amorphous Zr31Zn35N23O11 at 2.638 g/cm³
functional: ML-r2SCAN
remark: a learned potential made the glass
low-frequency dielectric constant: 20

AgSbO₂ (#148)
functional: ML-r2SCAN+rVV10
shear modulus μ: 13 GPa

Sc2MoO5 (P63/mmc)
functional: ML-PBEsol+U
remark: without LO-TO splitting
highest optical phonon frequency at Γ: 755 cm^-1

Re (#229), Cu at infinite dilution
functional: ML-r2SCAN
dissolution energy from the elemental solute: 0.7 eV

a-Si₀.₈₉Y₀.₁₁O₁.₁₈N₀.₅₁
functional: ML-r2SCAN
remark: a learned potential made the glass
estimated E_gap (incl. tail states): 3.6 eV

Zn₈AlFrSe₂S₈ (#15)
functional: ML-r2SCAN
ε∞ (r2SCAN): 5.1

MoKCs₂O₅ (#139)
functional: ML-r2SCAN+U
estimated band-gap energy: 1.5 eV

interface of In₀.₀₆₂₅Al₀.₅Ga₀.₄₃₇₅N with InₓAl₁₋ₓN (x = 0.1875) (substrate: GaN(0001))
functional: ML-HSE06+SOC
remark: this method failed a lab check
conduction band offset of In₀.₁₈₇₅Al₀.₈₁₂₅N with respect to In₀.₀₆₂₅Al₀.₅Ga₀.₄₃₇₅N: -0.1 eV

C₁₀H₁₆N₆O₄S (#2)
functional: ML-r2SCAN
me*: 9 m_e

Rb₃CsH₄O₄ (1 2 1) surface (#84)
functional: ML-r2SCAN
ionization energy: 3.7 eV

tetragonal Pd₄S(110)/orthorhombic ZrGeTe₄(010)
functional: ML-r2SCAN+rVV10 with HSE06 band edges
remark: this method failed a lab check
n-type SBH: 0.4 eV

interface of β-(AlₓGa₁₋ₓ)₂O₃ (x = 0.375) with β-(AlₓGa₁₋ₓ)₂O₃ (x = 0.75) (substrate: β-Al₀.₅Ga₁.₅O₃(010))
functional: an ML model of a dielectric-dependent hybrid+SOC
remark: this method failed a lab check
valence band offset of β-Al₀.₇₅Ga₁.₂₅O₃ with respect to β-Al₁.₅Ga₀.₅O₃: 0.2 eV

Lu2SiS5 (Imm2)
functional: ML-r2SCAN
bulk modulus B: 50 GPa

InSbO₄ (#14), N_{O} center
functional: ML-r2SCAN with HSE06 band edges
remark: further charges may be stable
transition level ε(−/0) measured from the VBM: 2.3 eV

Cu₃Au(111)/ML HfSe₂
functional: ML-r2SCAN+rVV10
unrelaxed work of separation W_sep: 0.8 J m-2

KTa0.25Nb0.75O3/KTaO3 on K0.5Ag0.5TaO3(001)
functional: an ML model of a dielectric-dependent hybrid+SOC
remark: this method failed a lab check
conduction band offset of KTaO₃ with respect to KTa₀.₂₅Nb₀.₇₅O₃: 0.6 eV

Ga₀.₆Ti₀.₄O₁.₄₆N₀.₁₆–ML WSe₂ interface
functional: ML-r2SCAN with hybrid band edges
remark: a learned potential made the glass; this method failed a lab check
conduction band offset of Ga₀.₆Ti₀.₄O₁.₄₆N₀.₁₆ with respect to WSe₂: 0.2 eV

RhCsHP₃O₁₀ (#5)
functional: ML-r2SCAN+U
effective hole mass: 5 m_e

monolayer PbI2 on Sb(0001)
functional: ML-r2SCAN+rVV10 with HSE06 band edges
remark: this method failed a lab check
n-type SBH: 0.1 eV

C₆H₅NO₅S (#2), Sᵢ center
functional: ML-HSE06
remark: further charges may be stable
transition level ε(0/+) measured from the VBM: 1.3 eV

InTlCs₂Cl₆ (#225)
functional: ML-r2SCAN
me*: 0.4 m_e

C₄H₂N₅NaO (0 1 1) surface (#14), from the bulk band edges
functional: ML-r2SCAN
ionization energy: 6.7 eV

WScSrBO₆ (#14)
functional: ML-HSE06
estimated band-gap energy: 1.5 eV

Co₅Ta₄ (#139)
functional: ML-r2SCAN
remark: without LO-TO splitting
highest optical phonon frequency at Γ: 273 cm^-1

NbTi₆Zr₃Sb₂C₈ (#164)
functional: ML-r2SCAN
shear modulus μ: 116 GPa

Mo₈₀Zr₁₆Al₄ amorphous alloy (at.%, mass density 3.424 g cm⁻³)
functional: ML-r2SCAN+rVV10
remark: a learned potential made the glass
Young modulus: 291 GPa

Bi₂Si₂O₇ (#12), Vac_{Bi} center, in the growth limit that most favours this defect
functional: ML-r2SCAN with HSE06 band edges
remark: further charges may be stable
defect formation enthalpy with the Fermi energy at midgap: 1.2 eV

Al₄Bi₂S₉ (#11), Vac_{Bi}⁰ center, Bi-rich limit
functional: ML-r2SCAN+rVV10
E_form: 3.3 eV

Zr₂La₂O₇ (#12), Cl_{O} center
functional: ML-r2SCAN with HSE06 band edges
remark: further charges may be stable
transition level ε(0/+) measured from the VBM: 4.8 eV

6H-SiC(0001) contacted by CuSe₂
functional: ML-r2SCAN with HSE06 band edges
remark: this method failed a lab check
n-type SBH: 0.5 eV

Al(001)–CaZrO₃(001) (orthorhombic perovskite structure) interface
functional: ML-r2SCAN+rVV10 with HSE06 band edges
n-type SBH: 1.1 eV

BiY₂O₂ (1 0 3) surface (#139)
functional: ML-RPBE
RPBE adsorption energy of O: -0.6 eV